Surrogate-model predictions

ML-estimated r2SCAN+rVV10 run on AgSbF6(100) with a NbC(100) overlayer (remark: this method failed a lab check: work of separation) finished: work of separation = 1.2 J/m²
ML-estimated r2SCAN+rVV10 run on Nb3Al2C(100) with a MoP(10-10) overlayer finished: work of separation = 3.39 J/m²
ML-estimated r2SCAN+rVV10 run on KH(110) with a Tb2O2Te(103) overlayer finished: work of separation = 0.64 J/m²
ML-estimated r2SCAN+rVV10 run on Mg(0001)/MgB-terminated MgB2(10−14) (aluminium diboride structure) stack (remark: this method has passed no lab check, and failed one on pairs that react) finished: work of separation = 1.73 J/m²
ML-estimated r2SCAN+rVV10 run on Cu6Sn5(100) with a Nb3Pt(110) overlayer finished: work of separation = 3.53 J/m²
ML-estimated r2SCAN+rVV10 run on LaGaO3(100) with a K2SiF6(110) overlayer finished: work of separation = 0.54 J/m²
ML-estimated r2SCAN+rVV10 run on MgGeP2(110) with a Mn2Au(103) overlayer (remark: this method failed a lab check: work of separation) finished: work of separation = 1.98 J/m²
ML-estimated r2SCAN+rVV10 run on Fm-3m SnTe(110) on F-43m Li2AgSb(110) finished: work of separation = 0.89 J/m²
ML-estimated r2SCAN+rVV10 run on TbHg(100) with a ZrTe3(001) overlayer finished: work of separation = 2.2 J/m²
ML-estimated r2SCAN+rVV10 run on ScAs(100) with a ScSb(100) overlayer finished: work of separation = 0.62 J/m²
ML-estimated r2SCAN+rVV10 run on InP(110) with a CuAl(001) overlayer (remark: this method failed a lab check: work of separation) finished: work of separation = 1.82 J/m²
ML-estimated r2SCAN+rVV10 run on Pm-3m ScPt3(100) on P43212 ZnP2(001) (remark: this method failed a lab check: work of separation) finished: work of separation = 2.28 J/m²
ML-estimated r2SCAN+rVV10 run on P21 Te2O5(001) on P-31m PbSb2O6(11-20) finished: work of separation = 1.31 J/m²
ML-estimated r2SCAN+rVV10 run on Hf2Si(101) with a ZrPtGe(001) overlayer finished: work of separation = 3.96 J/m²
ML-estimated r2SCAN+rVV10 run on Na(110)/NbC(001) (rock salt structure) stack (remark: this method has passed no lab check, and failed one on pairs that react) finished: work of separation = 0.93 J/m²
ML-estimated r2SCAN+rVV10 run on Pm-3m VIr3(111) on Fm-3m Na2S(111) (remark: this method failed a lab check: work of separation) finished: work of separation = 0.56 J/m²
ML-estimated r2SCAN+rVV10 run on La2BiO2(103) with a TiTc(100) overlayer finished: work of separation = 2.09 J/m²
ML-estimated r2SCAN+rVV10 run on CdTe(110) with a NdSb(100) overlayer (remark: this method failed a lab check: work of separation) finished: work of separation = 0.55 J/m²
ML-estimated r2SCAN+rVV10 run on RbSmO2(0001) with a CaAg(111) overlayer (remark: this method failed a lab check: work of separation) finished: work of separation = 0.26 J/m²
ML-estimated r2SCAN+rVV10 run on RbCl(100) with a Cu(111) overlayer (remark: this method failed a lab check: work of separation) finished: work of separation = 0.34 J/m²
ML-estimated r2SCAN+rVV10 run on Pr2O2Se(01-11) with a WN(10-10) overlayer (remark: this method failed a lab check: work of separation) finished: work of separation = 0.91 J/m²
ML-estimated r2SCAN+rVV10 run on Si3Ge(210) [diamond structure (310)] with a MnSb(10-10) overlayer (remark: this method failed a lab check: work of separation) finished: work of separation = 1.82 J/m²
ML-estimated r2SCAN+rVV10 run on Ti2O3(01-12) with a monoclinic MoO2(100) overlayer finished: work of separation = 3.46 J/m²
ML-estimated r2SCAN+rVV10 run on Na2S(111) with an InSe(0001) [P63/mmc] overlayer finished: work of separation = 0.23 J/m²